| formula | space group | system | functional | lattice thermal diffusivity αL [mm²/s] |
|---|---|---|---|---|
| WO(PO4) | C2/c | at 300 K | ML-r2SCAN+U | 3.1 |
| ZnCaCr4S8 | F-43m, No. 216 | 300 K | ML-r2SCAN | 5 |
| Li2UPtRh2S7 | P-1, No. 2 | 300 K | ML-r2SCAN | 1.7 |
| Ca2MgP2 | Cmc21, No. 36 | 300 K | ML-r2SCAN+rVV10 | 2.6 |
| B4S7 | P63/mcm, No. 193 | 300 K | ML-r2SCAN | 5 |
| Cu3PSe2S2 | Pmn21, No. 31 | 300 K | ML-r2SCAN | 1.4 |
| TaNiSn2PdW | F-43m, No. 216 | 300 K | ML-r2SCAN | 3.3 |
| ordered Ba0.5Ca0.5O2 | C2/m, No. 12 | 300 K | ML-r2SCAN | 1.1 |
| Ni(BrO3)2 | P21 | at 300 K | ML-r2SCAN+U | 0.8 |
| Rb14Cu2O9 | P-3, No. 147 | 300 K | ML-r2SCAN+U | 0.5 |
| BaSeO4 | I41/a | at 300 K | ML-r2SCAN | 0.7 |
| Na4Ag2Hg2GeTe6 | I-4, No. 82 | 300 K | ML-r2SCAN+rVV10 | 0.28 |
| Lu3CuGeS7 | P1 | at 300 K | ML-r2SCAN | 0.9 |
| ordered FrPrZnTe2.5S0.5 | R-3m, No. 166 | 300 K | ML-r2SCAN+rVV10 | 0.8 |
| Ba3CdTi2O8 | P-3m1, No. 164 | 300 K | ML-r2SCAN | 0.6 |
| InCu2SbSeS3 | C2/m, No. 12 | 300 K | ML-r2SCAN | 1.0 |
| Mn5TcO12 | C2/m | at 300 K | ML-r2SCAN+U+rVV10 | 16 |
| strontium metaniobate | P-31m, No. 162 | 300 K | ML-r2SCAN | 1.7 |
| SnOSe | P213, No. 198 | 300 K | ML-r2SCAN | 1.4 |
| La2Se2S | Immm, No. 71 | 300 K | ML-r2SCAN+rVV10 | 3.8 |
| Nd3TaO7 | Cmcm, No. 63 | 300 K | ML-r2SCAN | 1.1 |
| ordered K0.4Na0.6BaF3 | Cm, No. 8 | 300 K | ML-r2SCAN | 0.5 |
| KCaMnO4 | Pnma, No. 62 | 300 K | ML-r2SCAN+U | 0.6 |
| CoCuAsO4 | Pnma | at 300 K | ML-r2SCAN+U | 1.3 |
| ordered Ba0.5Ca0.5TiO3 | Pmc21, No. 26 | 300 K | ML-r2SCAN | 1.2 |
| Tl3InS3 | P213, No. 198 | 300 K | ML-r2SCAN | 0.29 |
| Cs2Hg(SeO3)2 | C2, No. 5 | 300 K | ML-r2SCAN | 0.38 |
| Na2ZnTiO4 | I-4, No. 82 | 300 K | ML-r2SCAN | 2.4 |
| Mg16SbS15 | Fmm2, No. 42 | 300 K | ML-r2SCAN+rVV10 | 2.9 |
| Sr2ZrGeO6 | Ima2, No. 46 | 300 K | ML-r2SCAN+rVV10 | 1.3 |
| barium hexafluorozirconate | R-3, No. 148 | 300 K | ML-r2SCAN | 0.5 |
| Sr3AgHClF3 | Imm2, No. 44 | 300 K | ML-r2SCAN | 0.9 |